Machine-learning estimates, not calculations

When Na2O(111) with an YZn(111) overlayer is calculated with surrogate r2SCAN+rVV10 (remark: this method failed a lab check: work of separation), the work of separation (WoS) is 1.18 J/m^2.
We ran surrogate r2SCAN+rVV10 on Bi(01-12) with a PtSi(101) overlayer and found that its work of separation (WoS) is 1.4 J/m^2.
We ran surrogate r2SCAN+rVV10 on Cmcm NbB(010) on Pm-3m Ni3Ge(100) and found that its work of separation (WoS) is 5.31 J/m^2.
We ran surrogate r2SCAN+rVV10 on TaB(010) with a PtSe2(0001) overlayer and found that its work of separation (WoS) is 2.47 J/m^2.
When BeTe(110) with a FeNi(100) overlayer is calculated with surrogate r2SCAN+rVV10 (remark: this method failed a lab check: work of separation), the work of separation (WoS) is 1.48 J/m^2.
When Ce(111) in contact with Al2SiO5(001) (andalusite structure) is calculated with surrogate r2SCAN+rVV10 (remark: this method failed a lab check: a work of adhesion's change between two substrates), the interfacial cleavage energy is 1.99 J/m^2.
When LaGaO3(001) with a CuS2(110) overlayer is calculated with surrogate r2SCAN+rVV10 (remark: this method failed a lab check: work of separation), the work of separation (WoS) is 0.9 J/m^2.
When ErNiSb(110) with a cubic La(110) overlayer is calculated with surrogate r2SCAN+rVV10 (remark: this method failed a lab check: work of separation), the work of separation (WoS) is 2.23 J/m^2.
When Hf3Te2(001) with a LiZn(100) overlayer is calculated with surrogate r2SCAN+rVV10, the work of separation (WoS) is 0.65 J/m^2.
When Fm-3m HfN(100) on Pa-3 MgTe2(100) is calculated with surrogate r2SCAN+rVV10 (remark: this method failed a lab check: work of separation), the work of separation (WoS) is 1.26 J/m^2.
We ran surrogate r2SCAN+rVV10 on P63/mmc CuS(0001) on I41/amd HfSiO4(101) (remark: this method failed a lab check: work of separation) and found that its work of separation (WoS) is 0.93 J/m^2.
We ran surrogate r2SCAN+rVV10 on P213 RhSi(100) on P-3m1 MgBr2(0001) (remark: this method failed a lab check: work of separation) and found that its work of separation (WoS) is 0.34 J/m^2.
When Ni3P(100) with a TiB(210) overlayer is calculated with surrogate r2SCAN+rVV10, the work of separation (WoS) is 4.4 J/m^2.
When Fm-3m Cu(100) on Pm-3m SrMnO3(100) is calculated with surrogate r2SCAN+rVV10 (remark: this method failed a lab check: work of separation), the work of separation (WoS) is 2.14 J/m^2.
When SrS(100) with a NaBr(100) overlayer is calculated with surrogate r2SCAN+rVV10, the work of separation (WoS) is 0.74 J/m^2.
We ran surrogate r2SCAN+rVV10 on ZrH2(101) with a NbTe2(20-1) overlayer and found that its work of separation (WoS) is 0.93 J/m^2.
We ran surrogate r2SCAN+rVV10 on Al4C3(0001) with a HfB2(10-11) overlayer (remark: this method failed a lab check: work of separation) and found that its work of separation (WoS) is 1.79 J/m^2.
When R-3m RbHoO2(0001) on R-3m MgAl2Se4(0001) is calculated with surrogate r2SCAN+rVV10, the work of separation (WoS) is 0.2 J/m^2.
We ran surrogate r2SCAN+rVV10 on WSi2(001) with an YSe(100) overlayer and found that its work of separation (WoS) is 1.92 J/m^2.
We ran surrogate r2SCAN+rVV10 on Fm-3m KBr(110) on F-43m AlP(110) and found that its work of separation (WoS) is 0.4 J/m^2.
We ran surrogate r2SCAN+rVV10 on Bi2O2Te(103) with a HfN(100) overlayer (remark: this method failed a lab check: work of separation) and found that its work of separation (WoS) is 1.98 J/m^2.
We ran surrogate r2SCAN+rVV10 on NbRuSb(110) with a NiAs(10-10) overlayer (remark: this method failed a lab check: work of separation) and found that its work of separation (WoS) is 2.15 J/m^2.
We ran surrogate r2SCAN+rVV10 on Zn(0001) in contact with MoN(10−10) (δ-MoN structure) (remark: this method has passed no lab check, and failed one on pairs that react) and found that its interfacial cleavage energy is 1.35 J/m^2.
When ZnGa2Se4(100) with a Pt(111) overlayer is calculated with surrogate r2SCAN+rVV10 (remark: this method failed a lab check: work of separation), the work of separation (WoS) is 1.56 J/m^2.